GaLu on amorphous SiO2
functional: ML-r²SCAN
remark: a learned potential made the glass
rigid work of separation: 2.10 J/m2

a-HfO2–crystalline Nb3TcC4 interface, interfacial oxygen 7 nm⁻²
functional: ML-r²SCAN
remark: a learned potential made the glass
rigid work of separation: 2.54 J/m2